compound, space group, case, functional, remark, result
GaSb/In0.0625Al0.9375As0.375Sb0.625 heterojunction on a (110) InAs substrate, -, -, ML-HSE06 + spin-orbit coupling, this method failed a lab check, hole barrier from the first layer into the second 0.6 eV
AlGa2Pt4Rh5 intermetallic, "Iba2, #45", "neutral Rh vacancy (V_Rh), Rh-rich", ML-DFT-r2SCAN, -, formation energy 0.9 eV
Th9Tl2Sb5Te6Pt2, "C2/m, #12", -, ML-r2SCAN+rVV10, -, predicted band gap 0.0 eV
NaTaO3/BaZrxTi1−xO3 (x = 0.25) heterojunction on a (001) BiInO3 substrate, -, -, an ML model of a dielectric-dependent hybrid + spin-orbit coupling, this method failed a lab check, electron barrier from the first layer into the second -0.5 eV
InCdSbTe, "R3m, #160", -, ML-DFT-HSE06, -, electronic permittivity 10
InxGa1−xAs (x = 0.625)/InxAl1−xAs (x = 0.5) heterojunction on a (001) In0.0625Ga0.9375As substrate, -, -, ML-HSE06 + spin-orbit coupling, this method failed a lab check, hole barrier from the first layer into the second 0.3 eV
LiSbH4, "Ibam, #72", -, ML-DFT-r2SCAN, -, formation energy -0.1 eV per atom
DySb, Pnma, (210) surface, ML-DFT-r2SCAN, -, work function 4.0 eV
Mg6HfS8, Fm-3m, -, ML-DFT-r2SCAN, -, static dielectric constant 15
Zr3Se2SO3, "P4/nmm, #129", -, ML-DFT-HSE06, -, predicted band gap 1.0 eV
SmAuSb2, P4/nmm, (001) surface, ML-RPBE, -, adsorption energy of CO by RPBE -0.5 eV
LaAl7As8 (lanthanum aluminum arsenide), "F-43m, #216", -, ML-r2SCAN+rVV10, -, mean lattice thermal conductivity with one isotope of each element at 300 K by the Boltzmann equation in r2SCAN 13 W/(m K)